Estimates, from a fitted model

For each compound: ML-estimated static dielectric constant; ML-estimated ion-clamped dielectric constant; ML-estimated volume per atom [Å^3]; ML-estimated band gap [electronvolts]; ML-estimated Debye temperature Θ_D [K]
KP<sub>0.5</sub>N<sub>0.5</sub>O<sub>3</sub>, 4.96, 2.14, 15.31, 4.2, 279
YbTiNbSe6, 30.0, 12.7, 22.8, 0.40, 209
Ba<sub>2</sub>Sm<sub>0.25</sub>Ta<sub>0.018</sub>NbAl<sub>0.75</sub>O<sub>6.04</sub>, 28.3, 4.46, 13.31, 3.8, 481
CsNd<sub>0.9</sub>Eu<sub>0.1</sub>O<sub>2</sub>, 17.9, 3.77, 20.5, 3.7, 261
HfSb2F14, 5.3, 2.04, 14.64, 6.6, 242
Ba<sub>2</sub>Cu<sub>0.05</sub>Yb<sub>0.95</sub>NbCe<sub>0.018</sub>O<sub>6.04</sub>, 34.3, 4.34, 14.64, 3.7, 400
Ba2NdTaO6, 38.9, 4.35, 15.78, 4.4, 355
GaGdS<sub>3</sub>, 15.5, 6.4, 21.6, 2.6, 285